Estimated by a model fitted to DFT

Within ML-predicted r²SCAN+rVV10, trigonal ZrTe2(0001) on top of monoclinic TaS3(10-2) is found to have a work of separation W_sep of 0.2 J/m².

cubic Co2MnGa(110) on top of hexagonal WC(10-10) was studied in ML-predicted r²SCAN+rVV10, where its work of separation W_sep equals 4.55 J/m².

CuPd(110) on HfSi(210) (FeB structure) was studied in ML-predicted r²SCAN+rVV10 (remark: this method has passed no lab check, and failed one on pairs that react), where its work of separation W_sep equals 3.64 J/m².

Within ML-predicted r²SCAN+rVV10, hexagonal Ti2AlC(0001) on top of cubic LiCl(100) (remark: this method failed a lab check: work of separation) is found to have a work of separation W_sep of 0.76 J/m².

I4/mmm TiGa3(101) on Pnma PtSi(011) was studied in ML-predicted r²SCAN+rVV10, where its work of separation W_sep equals 2.4 J/m².

P-6m2 TaN(10-10) on P21/c As2S3(010) was studied in ML-predicted r²SCAN+rVV10 (remark: this method failed a lab check: work of separation), where its work of separation W_sep equals 0.3 J/m².

cubic Cu(100) on top of trigonal SrMg2N2(10-11) was studied in ML-predicted r²SCAN+rVV10 (remark: this method failed a lab check: work of separation), where its work of separation W_sep equals 1.25 J/m².

trigonal SrMg2N2(0001) on top of monoclinic AlNbO4(001) was studied in ML-predicted r²SCAN+rVV10, where its work of separation W_sep equals 1.08 J/m².

Within ML-predicted r²SCAN+rVV10, tetragonal La2BiO2(101) on top of TiO2(112) [I4_1/amd] (remark: this method failed a lab check: work of separation) is found to have a work of separation W_sep of 1.51 J/m².

Within ML-predicted r²SCAN+rVV10, cubic ScRh3(111) on top of hexagonal Pd2Si(0001) is found to have a work of separation W_sep of 3.63 J/m².

orthorhombic Hf3AlN(021) on top of cubic TiRu(100) was studied in ML-predicted r²SCAN+rVV10, where its work of separation W_sep equals 5.39 J/m².

Within ML-predicted r²SCAN+rVV10, Im-3m W(111) on P4/nmm SnO(001) (remark: this method failed a lab check: work of separation) is found to have a work of separation W_sep of 1.44 J/m².

orthorhombic FeAl6(001) on top of cubic CoSi2(111) was studied in ML-predicted r²SCAN+rVV10, where its work of separation W_sep equals 2.82 J/m².

tetragonal Pt3Ge(101) on top of trigonal BaMg2Bi2(0001) was studied in ML-predicted r²SCAN+rVV10 (remark: this method failed a lab check: work of separation), where its work of separation W_sep equals 1.89 J/m².

Fd-3m ZrMo2(111) on Fm-3m Cu(111) was studied in ML-predicted r²SCAN+rVV10, where its work of separation W_sep equals 3.99 J/m².

trigonal HfTe2(0001) on top of orthorhombic CrB4(001) was studied in ML-predicted r²SCAN+rVV10, where its work of separation W_sep equals 0.95 J/m².

orthorhombic BiTi8O7(010) on top of cubic Pd(100) was studied in ML-predicted r²SCAN+rVV10, where its work of separation W_sep equals 3.29 J/m².

hexagonal Pt2B(0001) on top of hexagonal WN(0001) was studied in ML-predicted r²SCAN+rVV10, where its work of separation W_sep equals 5.28 J/m².

Within ML-predicted r²SCAN+rVV10, tetragonal ZnGa2Te4(001) on top of cubic CoCr2O4(100) is found to have a work of separation W_sep of 1.35 J/m².

Within ML-predicted r²SCAN+rVV10, P63/mmc LaSeF(10-12) on I-42d CuInS2(101) is found to have a work of separation W_sep of 0.7 J/m².

Within ML-predicted r²SCAN+rVV10, P63/mcm Sc5Si3(0001) on Pm-3m Po(100) is found to have a work of separation W_sep of 2.19 J/m².

an Ir(111) coating on NbB(010) was studied in ML-predicted r²SCAN+rVV10 (remark: this method has passed no lab check, and failed one on pairs that react), where its work of separation W_sep equals 5.48 J/m².

Within ML-predicted r²SCAN+rVV10, I-42d AgAlTe2(110) on Fm-3m PbSe(110) is found to have a work of separation W_sep of 0.77 J/m².

cubic Co(111) on top of cubic BAs(111)B was studied in ML-predicted r²SCAN+rVV10 (remark: this method failed a lab check: work of separation), where its work of separation W_sep equals 2.7 J/m².

hexagonal TaSi2(10-10) on top of trigonal PtSe2(0001) was studied in ML-predicted r²SCAN+rVV10, where its work of separation W_sep equals 1.3 J/m².

trigonal SrMg2N2(10-11) on top of cubic LiZnN(100) was studied in ML-predicted r²SCAN+rVV10, where its work of separation W_sep equals 1.99 J/m².

tetragonal W2B(101) on top of hexagonal Ti2InN(0001) was studied in ML-predicted r²SCAN+rVV10, where its work of separation W_sep equals 5.4 J/m².

rhombohedral PdCoO2(0001) on top of hexagonal NbSi2(10-10) was studied in ML-predicted r²SCAN+rVV10, where its work of separation W_sep equals 5.08 J/m².

Within ML-predicted r²SCAN+rVV10, tetragonal CoPt(001) on top of cubic Ta(110) is found to have a work of separation W_sep of 6 J/m².

Fm-3m Pd(111) on P6/mmm HfB2(0001) was studied in ML-predicted r²SCAN+rVV10, where its work of separation W_sep equals 5.81 J/m².

Within ML-predicted r²SCAN+rVV10, tetragonal TiAl3(001) on top of trigonal SiTe2(01-11) is found to have a work of separation W_sep of 2.38 J/m².

cubic TmIn3(100) on top of cubic Rh(111) was studied in ML-predicted r²SCAN+rVV10, where its work of separation W_sep equals 3.71 J/m².